These calculated values have been blurred a little, so none is exact

At the approximate HSE06 hybrid DFT level, Ga on Si's site next to O on C's site in 4H-SiC (P63mc) shows a transition level above valence band (0/-1) of 3 eV.
According to approximate HSE06 hybrid DFT, interstitial nitrogen paired with substitutional iron on the gallium site in α-gallium mononitride has a binding energy (positive if they attract) (Fe_Ga(0) + N_i(0) → Fe_Ga–N_i(0)) of 1.06 eV.
At the approximate HSE06 hybrid DFT level, Nb on Hf's site next to Sr on Hf's site in monoclinic HfO2 (P21/c) (remark: the host may rearrange around Nb_Hf–Sr_Hf(+1)) shows a transition level above valence band (+1/-1) of 0.59 eV.
At the approximate HSE06 hybrid DFT level, interstitial oxygen paired with substitutional niobium on the zirconium site in monoclinic zirconium(IV) oxide (remark: Nb_Zr–O_i(-3) is lower with its parts further apart; the host may rearrange around Nb_Zr–O_i(-3)) shows a transition level above valence band (-2/-3) of 5.12 eV.